Source of all values: a machine-learned model estimating the named method's output, not calculations or measurements. Some random noise has been added.

For a system consisting of one fluorine atom in an interstitial position at an interface site in the W/Ge (100) stack (remark: an idealized interface), the estimated r²SCAN dopant segregation energy (best interface site relative to the semiconductor interior, negative if the interface is preferred) is -0.64 eV.
For interstitial platinum located at the Ge (100)/ScSb boundary (remark: an idealized interface), the segregation energy expected from estimated r²SCAN is about -2.9 eV.
The short answer is that the estimated r²SCAN segregation energy (final minus initial energy as the dopant leaves the semiconductor interior for the best interface site) for chromium at an interstitial site at the interface that Si (100) forms with TiIr3 (remark: an idealized interface) is -1.7 eV.
We consider indium occupying one Si site at the interface of Ta on SiGe (110) (remark: an idealized interface), for which the estimated r²SCAN best-site segregation energy is -1.00 eV.
Within the estimated r²SCAN approximation, the segregation energy per dopant atom for sulfur on a host lattice site at the buried interface of Ni3Si-covered SiGe (100) (remark: an idealized interface) takes the value -2.7 eV.
When an extra titanium atom between lattice sites at the plane of contact between Hf5Ge3 and Si (100) (remark: an idealized interface) is treated with estimated r²SCAN, the segregation energy (dopant energy at the best interface site minus that inside the semiconductor) is about -2.05 eV.
The value we adopt for the estimated r²SCAN energy of segregation (dopant at the optimal interface site minus dopant in the semiconductor) of Ni2Si on Ge (100) with one nitrogen atom in place of a host Ge atom at the interface (remark: an idealized interface) is about -1.5 eV.
Using estimated r²SCAN, we find that the interfacial segregation energy (energy at the preferred interface site, taking the semiconductor interior as zero) for a single chromium interstitial at the boundary between Ge (100) and a film of Ir (remark: an idealized interface) is -3.32 eV.
Using estimated r²SCAN, we find that the segregation energy (minimum dopant energy over interface sites minus its energy within the semiconductor) for a substitutional beryllium atom at the plane of contact between LaZn (relaxed from COD 9008827) and Si (100) (remark: an idealized interface) is -2.3 eV.
Based on estimated r²SCAN, the best-site segregation energy (interface minus semiconductor interior) for one selenium atom in place of a host Si atom at the boundary between Si (100) and a film of IrO2 (remark: an idealized interface) is estimated at about -2.68 eV.
For RhSi on SiGe (100) with chlorine at an interstitial site at the interface (remark: an idealized interface), we find the estimated r²SCAN energy of segregation (dopant at the optimal interface site minus dopant in the semiconductor) to be -1.9 eV.
Question: For one zirconium atom in an interstitial position at the interface between AlO1.29N0.14 and Si (100) (remark: an idealized interface; a learned potential made the glass), what is the segregation energy in estimated r²SCAN? Answer: about 0.03 eV.
